Task: estimate the ML-r2SCAN meta-GGA result for the MgCuRbS2 (201) surface [Cmme, orthorhombic].
Answer: surface energy 0.37 J m-2

Task: estimate the ML model of a dielectric-dependent hybrid+SOC result for β-AlGaO3/β-Ga0.5Al1.5O3 on β-Al1.25In0.5Ga0.25O3(−201) (remark: this method failed a lab check).
Answer: conduction-band edge of β-Al1.5Ga0.5O3 above that of β-AlGaO3 0.38 eV

Q: What does ML-r2SCAN meta-GGA give for NbRh on BAs(110)?
A: The interface energy E_int is 0.87 J m-2.

Q: What does ML-DD-r²SCANH with spin-orbit coupling give for Gd2Au4O9 [P42/mnm]?
A: The estimated Eg is 3.10 eV.

Q: What does ML-r²SCAN+rVV10 give for SnGaCuS4 [I-4, tetragonal]?
A: The shear modulus is 26.1 GPa.

Task: estimate the ML-DD-RSH-CAM result for a substitutional N impurity at the O site (N(O)) in Li2O2 [C2/m, monoclinic] (remark: further charges may be stable).
Answer: acceptor ionization energy (0/1−) 5.87 eV

Q: What does ML-r²SCAN+rVV10 give for a-Mg0.48In0.34Zn0.18O1.17 (remark: a learned potential made the glass)?
A: The elastic modulus (E) is 113 GPa.

Task: estimate the ML-r²SCAN+rVV10 with HSE06 band edges result for AlInP2 (001) [P-4m2] [zincblende (100)] on MgSe (100) [Fm-3m].
Answer: valence-band edge of AlInP2 above that of MgSe 0.56 eV

Task: estimate the ML-r²SCAN with HSE06's shift result for amorphous Al68Zr20Hf8Y4 oxynitride with 22% N (remark: a learned potential made the glass; this method failed a lab check).
Answer: estimated Tauc gap energy ET 4.23 eV

Q: What does ML-r2SCAN meta-GGA give for NbMg2N2 [P-3m1, trigonal]?
A: The room-temperature resistivity is 22.3 micro-ohm cm.

Q: What does ML-HSE06 hybrid DFT give for S9O17 [P-1, triclinic]?
A: The clamped-ion dielectric permittivity ε(∞) is 2.85.

Task: estimate the ML-r2SCAN meta-GGA result for amorphous SiO2/HfO2 with a mixed-oxide dipole layer (75% Ac, 25% Pm) (remark: a learned potential made the glass; this method failed a lab check; the HfO2 is largely crystalline).
Answer: Vth change -0.587 V

Q: What does ML-r²SCAN+rVV10 give for the Zr2Se3 (2-1-13) surface [R-3, rhombohedral]?
A: The surface energy is 0.80 J m-2.

Q: What does ML-r2SCAN meta-GGA give for a-Se0.55Sb0.23Ge0.22 (remark: a learned potential made the glass)?
A: The DC dielectric constant is 20.2.

Q: What does ML-HSE06 hybrid DFT give for Sr2CuMgCr2F14 [C2/c]?
A: The estimated Eg is 4.40 eV.

Task: estimate the ML-r²SCAN+rVV10 result for non-crystalline aluminum boron silicon oxide (Al0.48B0.39Si0.13O1.565) (remark: a learned potential made the glass).
Answer: ρ 2.49 g cm⁻³

Task: estimate the ML-r2SCAN meta-GGA result for the dilute limit of Si doping in bcc Ta.
Answer: heat of solution ΔH_sol from the pure element -0.68 eV

Q: What does ML-r2SCAN meta-GGA give for amorphous Mg61Sb30Al9 oxide (remark: a learned potential made the glass)?
A: The energy of formation per atom is -2.53 eV atom⁻¹.

Task: estimate the ML-r2SCAN meta-GGA result for Rh4Hf3 [R-3, rhombohedral].
Answer: plasma frequency 2.60 eV

Q: What does ML-r2SCAN meta-GGA give for C28H40N2 [P-1]?
A: The average linear thermal expansion coefficient at 300 K is 25.8 ×10⁻⁶ K⁻¹.

Q: What does ML-r2SCAN meta-GGA give for the InGaHgSiAs4 (001) surface [I-4, tetragonal]?
A: The surface energy is 0.68 J m-2.

Q: What does ML-r2SCAN meta-GGA give for one aluminum and one iridium atom with their lattice sites swapped in Ir14Al9TaSr14 [P4, tetragonal] (charge: 0)?
A: The close anti-site pair energy is 1.55 eV.

Q: What does ML-r2SCAN meta-GGA give for Rh2Si on InAlAs2(110)?
A: The interface energy E_int is 0.87 J m-2.

Q: What does ML-r²SCAN with HSE06's shift give for a-Te0.4Se0.32Ge0.28 (remark: a learned potential made the glass; this method failed a lab check)?
A: The estimated Tauc gap energy ET is 0.87 eV.

Q: What does ML-r²SCAN with hybrid band edges give for the a-Al0.7Si0.3O0.37N0.86/Si heterojunction (remark: a learned potential made the glass; this method failed a lab check)?
A: The ΔEc (Al0.7Si0.3O0.37N0.86 relative to Si) is 1.26 eV.

Q: What does ML-r²SCAN+rVV10 give for Bi2HgTe4 [P-1] (at 300 K)?
A: The isotope-pure lattice thermal conductivity (LTC) is 0.65 W m⁻¹ K⁻¹.

Task: estimate the ML-r2SCAN meta-GGA result for the Sn4Ba3P6 (10-1) surface [P2_1/m, monoclinic].
Answer: VBM depth below vacuum 3.38 eV

Task: estimate the ML-r2SCAN meta-GGA result for Ga2IrLa [P-42m, tetragonal].
Answer: plasma frequency 3.78 eV

Q: What does ML-RPBE give for the NbHf15Ge16 (20-1) surface [Cm, monoclinic]?
A: The H adsorption energy (RPBE) is -0.16 eV.

Q: What does ML-r²SCAN+rVV10 give for a-Si0.65Ti0.24Zr0.11Ox (remark: a learned potential made the glass)?
A: The ΔE_form is -3.10 eV atom⁻¹.

Task: estimate the ML-HSE06 hybrid DFT result for antisite Ga on the Zn sublattice (Ga(Zn)) in Ga2Zn2O5 [Cmcm, orthorhombic] (remark: further charges may be stable).
Answer: (1+/0) thermodynamic transition level above the valence band edge 3.20 eV

Task: estimate the ML-r2SCAN meta-GGA result for ZnSrSb [Pnma, orthorhombic].
Answer: plasma frequency 2.36 eV